a-Hf₀.₇₅Mg₀.₂Al₀.₀₅Ox; ML-r2SCAN+rVV10 (remark: a learned potential made the glass); elastic modulus: 148 GPa
a-Al₀.₆₁Pb₀.₃₉Ox; ML-r2SCAN with HSE06's shift (remark: a learned potential made the glass; this method failed a lab check); estimated Tauc gap: 3.51 eV